At the ML-r2SCAN+rVV10 with HSE06 band edges level, a Ga antisite on the Ag site (Ga_Ag) in AgGaTeS (space group Cc, no. 9) (in the growth that favours it most) (remark: further charges may be stable) shows a midgap formation energy of 1.32 eV.
At the ML-r2SCAN with HSE06 band edges level, C replacing N (C_N) in MgB9N (space group R-3m, no. 166) (in the growth that favours it most) (remark: further charges may be stable) shows a midgap formation energy of 0.21 eV.
According to ML-r2SCAN with HSE06 band edges, C replacing O (C_O) in Na3Tl2Ag3S2O2 (space group R3m, no. 160) (in the growth that favours it most) (remark: further charges may be stable) has a midgap formation energy of 6.67 eV.
At the ML-r2SCAN with HSE06 band edges level, Cr on Mg's site in Mg2Mo3O8 (space group P63mc) (in the growth that favours it most) (remark: further charges may be stable) shows a midgap formation energy of 0.30 eV.
According to ML-r2SCAN with HSE06 band edges, a Si antisite on the Bi site (Si_Bi) in Bi2Si4O11 (space group C2/c, no. 15) (in the growth that favours it most) (remark: further charges may be stable) has a midgap formation energy of 3.07 eV.
At the ML-r2SCAN with HSE06 band edges level, Cu replacing Be (Cu_Be) in BeO (beryllia) (space group P4_2/mnm, no. 136) (in the growth that favours it most) (remark: further charges may be stable) shows a midgap formation energy of 1.65 eV.
At the ML-r2SCAN+rVV10 with HSE06 band edges level, H at an interstitial site (H_i) in MgTe (magnesium telluride) (space group P6_3/mmc, no. 194) (in the growth that favours it most) (remark: further charges may be stable) shows a midgap formation energy of 1.90 eV.
At the ML model of the study of a defect (r2SCAN+rVV10, against HSE06's band edges) level, Sb replacing S (Sb_S) in Ag2SiTeS2 (space group Imm2, no. 44) (remark: further charges may be stable) shows an energy of formation of the defect with the Fermi energy at the gap centre, in the growth limit that favours it of 1.09 eV.